Estimated by a model fitted to DFT

Task: estimate the ML-estimated r²SCAN+rVV10 result for NbAs₂(201̄) grown on Pd(100).
Answer: W_sep 3.4 J/m²

Task: estimate the ML-estimated r²SCAN+rVV10 result for Bi₂O₂Te(112) grown on RbAgO(110).
Answer: W_sep 0.6 J/m²

Q: What does ML-estimated r²SCAN+rVV10 give for SrMg₂Sb₂(0001) grown on NaYS₂(0001)?
A: The W_sep is 0.5 J/m².

Task: estimate the ML-estimated r²SCAN+rVV10 result for Ir(110) grown on WP₂(010).
Answer: W_sep 3.7 J/m²

Task: estimate the ML-estimated r²SCAN+rVV10 result for Fe(110) grown on KCl(110) (remark: this method failed a lab check: work of separation).
Answer: W_sep 0.5 J/m²

Q: What does ML-estimated r²SCAN+rVV10 give for ScAl₃(100) grown on HfSiO₄(110) (remark: this method failed a lab check: work of separation)?
A: The W_sep is 1.2 J/m².

Task: estimate the ML-estimated r²SCAN+rVV10 result for Ni₃Se₂(011̄2) grown on MgF₂(110) (remark: this method failed a lab check: work of separation).
Answer: W_sep 0.2 J/m²

Q: What does ML-estimated r²SCAN+rVV10 give for Nb₃Au(110) grown on NdMg₂(111)?
A: The W_sep is 3 J/m².

Task: estimate the ML-estimated r²SCAN+rVV10 result for R-3m Pt2Te3(0001) on Fd-3m ScNi2(100).
Answer: W_sep 2.1 J/m²

Q: What does ML-estimated r²SCAN+rVV10 give for Nb₃Au(111) grown on hexagonal ZnS(0001)A (remark: this method failed a lab check: work of separation)?
A: The W_sep is 2.6 J/m².

Q: What does ML-estimated r²SCAN+rVV10 give for LaMg₃(110) grown on GdSb(100)?
A: The W_sep is 1.7 J/m².

Q: What does ML-estimated r²SCAN+rVV10 give for CsBr(100) grown on cubic CdS(100)?
A: The W_sep is 1.1 J/m².